Surrogate-model predictions

1. film of ErSb (100) [Fm-3m] on ZrGe2 (010) [Cmcm]: surrogate r2SCAN+rVV10 interfacial work of separation 1.69 J/m^2